# Learned estimates of DFT results for possibly hypothetical materials (not first-principles results)

We ran ML-DFT (r2SCAN) on amorphous SiO2/HfO2 with an oxide layer of 75% Ta and 25% Yb (remark: a learned potential made the glass; this method failed a lab check; the HfO2 is largely crystalline) and found that its threshold shift is -0.117 V.

We ran ML-DFT (r2SCAN) on amorphous SiO2/HfO2 with a mixed-oxide dipole layer (75% Ho, 25% Mg) (remark: a learned potential made the glass; this method failed a lab check; the HfO2 is largely crystalline) and found that its threshold shift is -0.348 V.

We ran ML-DFT (r2SCAN) on amorphous SiO2/HfO2 with an oxide layer of 75% V and 25% Pr (remark: a learned potential made the glass; this method failed a lab check; the HfO2 is largely crystalline) and found that its threshold shift is -0.302 V.

When amorphous SiO2/HfO2 with an oxide layer of 75% Pm and 25% La is calculated with ML-DFT (r2SCAN) (remark: a learned potential made the glass; this method failed a lab check; the HfO2 is largely crystalline), the threshold shift is -0.580 V.